Calculated results with some random noise added

At the approximate HSE06 level, the Ca_Zr-Ti_Zr pair in monoclinic ZrO2 shows a transition level above valence band (-2/-3) of 4.39 eV.

At the approximate HSE06 level, a complex of P replacing an In atom and a V_In vacancy in zinc-blende InP (F-43m) (remark: P_In–v_In(+1) can rearrange into a lower defect; P_In–v_In can rearrange into a lower defect; v_In can rearrange into a lower defect) shows a binding energy (positive if they attract) (P_In(+2) + v_In(-1) → P_In–v_In(+1)) of 0.63 eV.

According to approximate HSE06, a Nb atom occupying a Hf site next to a Si atom occupying a Hf site in monoclinic HfO2 has a binding energy (positive if they attract) (Nb_Hf(-1) + Si_Hf(-1) → Nb_Hf–Si_Hf(-2)) of -0.13 eV.

According to approximate HSE06, Al at a site normally held by Si in the first coordination shell of S occupying one O site in α-quartz SiO2 has a transition level for 0/-1 relative to the VBM of 3.15 eV.

At the approximate HSE06 level, In on Ga's site next to Zn on Ga's site in β-Ga2O3 shows a 0/-1 level relative to the VBM of 0.63 eV.

At the approximate HSE06 level, the 1NN complex of Si on the Y sublattice with substitutional N on the O site in cubic Y2O3 (Ia-3) shows a binding energy at E_F = mid-gap of 1.41 eV.

At the approximate r2SCAN level, Ag in interstitial configuration [+1] in bixbyite Sc2O3 shows a kinetic barrier to long-range diffusion (in all three dimensions) of 1.54 eV.

At the approximate HSE06 level, W substituting for Hf paired with a V_Hf vacancy in HfZrO4 (Pc) (an ordered alloy) (remark: W_Hf–v_Hf(-4) may not be converged; W_Hf–v_Hf can rearrange into a lower defect; v_Hf can rearrange into a lower defect; a level of W_Hf–v_Hf may be missing) shows a binding energy of the -4 complex of -0.02 eV.

According to approximate HSE06, C on the O site paired with C on the O site in alpha-Al2O3 (remark: a level of C_O–C_O may be missing) has a binding energy (positive if they attract) (C_O(0) + C_O(+1) → C_O–C_O(+1)) of 4.95 eV.

According to approximate HSE06, substitutional Cl on the S site next to a single Ta atom replacing W in tungstenite (WS2) (P63/mmc) has a charge-neutral pair binding energy of 2.02 eV.

At the approximate HSE06 level, zinc replacing a gallium atom paired with a gallium vacancy in InGaZnO4 (P2/m) (an ordered alloy) (remark: the host may rearrange around Zn_Ga–v_Ga(+2); Zn_Ga–v_Ga(+2) has rearranged away from the named sites; the host may rearrange around v_Ga(0); v_Ga can rearrange into a lower defect) shows a binding energy for Zn_Ga(+1) + v_Ga(0) + h⁺ → Zn_Ga–v_Ga(+2) of 1.84 eV.

According to approximate HSE06, a N atom occupying an As site next to Sn in place of one Ga atom in zinc-blende GaAs has a binding energy associated with N_As(0) + Sn_Ga(+1) + 2 e⁻ → N_As–Sn_Ga(-1) of 0.67 eV.

At the approximate r2SCAN level, Mn in interstitial configuration [+2] in SiC (4H, unpaired electrons: 5) shows a long-range migration barrier (within the (0 0 1) plane) of 2.43 eV.

According to approximate HSE06, C on Si's site next to Sb on Si's site in silicon has a complex binding energy for total charge +1 of 0.06 eV.

According to approximate HSE06, Li occupying one Al site immediately neighbouring the C-on-N substitution in wurtzite AlN (remark: C_N–Li_Al can rearrange into a lower defect) has a complex binding energy, C_N(-1) + Li_Al(-2) → C_N–Li_Al(-3) of -1.71 eV.

According to approximate r2SCAN, the -1 state of N on interstitial sites in BAs (zinc-blende) has a kinetic barrier to long-range diffusion (in all three dimensions) of 1.93 eV.

According to approximate HSE06, a complex of a Zn atom occupying a Ga site and a vacant As site in In0.5Ga0.5As, with In and Ga in alternate (001) planes (the real alloy is mostly random) has a binding energy associated with Zn_Ga(-1) + v_As(+1) + 2 h⁺ → Zn_Ga–v_As(+2) of 0.39 eV.

According to approximate r2SCAN, diffusing Si interstitials in the 0 charge state in ZnS (zinc-blende) (remark: At the highest saddle the closed shell isn't the lowest electronic state) has a migration barrier (in all three dimensions) of 0.64 eV.

At the approximate r2SCAN level, the +1 state of Cu on interstitial sites in BeO (wurtzite) shows an energy barrier for diffusion (excluding formation) (within the (0 0 1) plane) of 0.23 eV.

According to approximate HSE06, a Be_Ga substitution in wurtzite GaN (P63mc) has a (0/-1) level measured from the valence band maximum of 0.49 eV.

At the approximate HSE06 level, a nearest-neighbor pair of interstitial O and Hf in place of one In atom in bixbyite In2O3 (Ia-3) shows an energy released by the reaction Hf_In(+1) + O_i(-2) → Hf_In–O_i(-1) of 1.6 eV.

According to approximate HSE06, the first-neighbour pair formed by substitutional C on the Si site and C on the Si sublattice in zinc-blende SiGe (F-43m) (an ordered alloy) (remark: C_Si–C_Si can rearrange into a lower defect; C_Si(0) can rearrange into a lower defect) has a binding energy, neutral complex from neutral partners of -0.11 eV.

At the approximate r2SCAN level, In hopping via vacancies in GeO2 (P42/mnm) (rutile, on Ge's site, paired with a vacancy of Ge, charge -5) (remark: The guest and the vacancy have formal charges of one sign, so they may repel, and be kept together only by the definition) shows a rate-limiting migration barrier (along [1 -1 0]) of 2.8 eV.

According to approximate HSE06, C on S's site next to Nb on Mo's site in 2H-MoS2 has a binding energy at E_F = mid-gap of -0.38 eV.

According to approximate HSE06, Hf on La's site next to a vacancy of La in hexagonal La2O3 (P-3m1) (remark: Hf_La–v_La(-4) may not be converged) has a transition level below conduction band (-3/-4) of -0.01 eV.

At the approximate HSE06 level, interstitially diffusing Na carrying total charge +1 in HfSiO4 (I41/amd) (zircon-type) shows a long-range migration barrier (along [0 0 1]) of 0.69 eV.

At the approximate HSE06 level, the +2 state of Mn_int in zinc-blende ZnSe (unpaired electrons: 5) shows a diffusion barrier (in all three dimensions) of 0.89 eV.

According to approximate HSE06, the F vacancy beside Na substituting for Ca in CaF2 (Fm-3m) has a ε(+1/0) referenced to the valence band edge of 0.88 eV.

At the approximate r2SCAN level, substitutional Mo on the Ru sublattice diffusing with a Ru vacancy in Ru (P63/mmc) (hcp) shows a migration barrier (in all three dimensions) of 2.98 eV.

According to approximate r2SCAN, Ag on interstitial sites carrying total charge +1 in garnet Y3Al5O12 has a hopping barrier for long-range diffusion (in all three dimensions) of 0.36 eV.

At the approximate HSE06 level, substitutional Ag on the Zn site and the Si_Zn substitutional defect on neighbouring sites in wurtzite ZnO shows a distance of the +2/+1 level below the conduction band of 2.47 eV.

According to approximate HSE06, the Si_N-O_i pair in β-Si3N4 (remark: Si_N–O_i(+1) can rearrange into a lower defect; the host may rearrange around Si_N–O_i(+1); Si_N–O_i can rearrange into a lower defect) has a binding energy (positive if they attract) (Si_N(+1) + O_i(0) → Si_N–O_i(+1)) of 2.91 eV.